- Ge4MoP4 (P-1): ML-r²SCAN+rVV10 reflectance (633 nm) 43 %
- Fe3MgMn4 (Pmmm): ML-r2SCAN reflectance (633 nm) 57 %